These calculated values have been blurred a little, so none is exact

[approximate r2SCAN] SiC (F-43m), interstitial B diffusion, 3C, charge +3: energy barrier for diffusion (excluding formation) (in all three dimensions) = 2.71 eV
[approximate r2SCAN] ZnS (F-43m), interstitially diffusing Cu [+1], zinc-blende: migration barrier (in all three dimensions) = 0.73 eV
[approximate r2SCAN] LiTaO3, mobile interstitial P [+5], rhombohedral (remark: In r2SCAN a form with the displaced host atom further from the guest, or the host further rearranged, lies up to 1.1 eV below the lowest compact form; The lowest form's or the saddle's largest moves, in the smaller cell and then in HSE06, add up to over 0.8 Å, so HSE06's value is less sure): long-range migration barrier (in all three dimensions) = 2.17 eV
[approximate HSE06] TiO2 (P42/mnm), mobile interstitial Sb, q = +5, rutile (remark: r2SCAN's barrier changed by -0.58 eV from the smaller supercell to the larger, so it may not be converged in the cell's size): migration enthalpy (within the (0 0 1) plane) = 1.57 eV
[approximate HSE06] InGaAs2, Si interstitial with charge +2, ordered zinc-blende: migration barrier (within the (0 0 1) plane) = 1.09 eV
[approximate HSE06] Al2O3, diffusing Zr interstitials [+2], θ-phase: migration enthalpy (along [0 0 1]) = 2.36 eV
[approximate HSE06] In2O3 (Ia-3), S_i in the +2 charge state, bixbyite: rate-limiting migration barrier (in all three dimensions) = 1.33 eV
[approximate r2SCAN] zinc-blende BAs, +1 state of the interstitial Co atom, unpaired electrons: 2: rate-limiting migration barrier (in all three dimensions) = 2.15 eV